Q: What does an ML model of a dielectric-dependent hybrid+SOC give for SrHf0.75Sn0.25O3/BaZr0.75Sn0.25O3 on NdScO3(001) (remark: this method failed a lab check)?
A: The valence-band offset (first layer minus the second layer) is -0.06 eV.

Task: estimate the ML-r²SCAN+rVV10 result for amorphous Si80Nb16B4 at 2.176 g/cm³ (remark: a learned potential made the glass).
Answer: Young's modulus 117 GPa

Q: What does ML-r²SCAN+rVV10 give for Fm-3m LaP(100) on P-4m2 Ga2AsP(112) [zincblende (110)] (remark: this method failed a lab check)?
A: The separation work is 0.68 J m-2.

Q: What does ML-DFT-r2SCAN give for the Zr-Ni-Ga compound Zr2NiGa3 (space group P2/m)?
A: The estimated E_g is 0.00 eV.

Q: What does ML-DFT-r2SCAN give for Ga in Pt at 700 K?
A: The Gibbs energy of GB segregation is -0.09 eV.

Q: What does ML-r²SCAN+rVV10 with HSE06 band edges give for ML PdSe2/Cd(10-10) (remark: this method failed a lab check)?
A: The Schottky barrier to the conduction band is 0.66 eV.

Task: estimate the ML-DFT-r2SCAN result for Hf3Pd/amorphous HfO2 (remark: a learned potential made the glass; this method failed a lab check).
Answer: eWF 3.48 eV

Q: What does ML-DFT-r2SCAN give for PaSc7Zr3Ca3S22 (space group Imm2)?
A: The average electron effective mass is 2.9 m_e.

Task: estimate the ML-r²SCAN+rVV10 result for tin sulfide (SnS3) (space group P2_1/m).
Answer: hole effective mass 0.45 m_e

Task: estimate the ML-DFT-r2SCAN result for the (120) surface of cobalt nickel boride (Co5Ni4B) (space group P4/m).
Answer: surface formation energy 2.39 J m-2

Q: What does ML-DFT (LDA) give for the (111) surface of titanium nickel silicide (TiNiSi2) (space group Fm-3m)?
A: The work function Φ is 4.88 eV.

Task: estimate the ML-DFT-HSE06 result for O vacancy in Na2CdPtO4 (space group P2/m) (remark: further charges may be stable).
Answer: transition level ε(0/+) measured from the VBM 0.68 eV

Q: What does ML-r²SCAN+rVV10 give for melt-quenched amorphous Ga9La91 (remark: a learned potential made the glass)?
A: The Young's modulus is 28.5 GPa.

Q: What does ML-DFT-r2SCAN give for Rb2CrInSe2S2 (space group R3m)?
A: The average electron effective mass is 0.88 m_e.

Task: estimate the ML-r²SCAN with HSE06's shift result for glassy Ga22Ge5Se55Te18 (remark: a learned potential made the glass; this method failed a lab check).
Answer: estimated Tauc gap 1.07 eV

Task: estimate the ML-DFT-r2SCAN result for melt-quenched amorphous W71P29 (remark: a learned potential made the glass; the modulus is about 15% above a fully relaxed glass's).
Answer: Young's modulus 222 GPa

Q: What does ML-r²SCAN+rVV10 give for monolayer BiOBr on Ti2CCl2?
A: The unrelaxed W_sep is 0.23 J m-2.

Q: What does ML-r²SCAN+rVV10 give for Ti2Ge2Te (space group R-3m)?
A: The formation enthalpy is -0.56 eV/atom.

Task: estimate the ML-r²SCAN+rVV10 result for the (310) surface of bismuth rhodium sulfide (BiRh3S2) (space group Cmcm).
Answer: work function Φ 4.74 eV

Q: What does ML-r²SCAN+rVV10 give for TaB(010) [Cmcm] on SrS(100) [Fm-3m] (remark: this method failed a lab check)?
A: The separation work is 1.32 J m-2.

Q: What does ML-DFT-r2SCAN give for the (010) surface of barium antimonide (Ba3Sb4) (space group Fdd2)?
A: The ionization energy is 3.29 eV.

Q: What does ML-DFT-r2SCAN give for Ti3Al3V3Si3SnRh3 (space group P2_1)?
A: The formation enthalpy is -0.69 eV/atom.

Q: What does ML-DFT-r2SCAN give for Al2N3H3 (space group P2_12_12_1) (remark: without LO-TO splitting)?
A: The highest optical phonon frequency at Γ is 3467 1/cm.

Q: What does ML-r²SCAN, from the Fermi surface give for the Ta-Mo-Ni compound Ta3Mo2Ni4 (space group R-3m)?
A: The average Drude plasma frequency is 2.63 eV.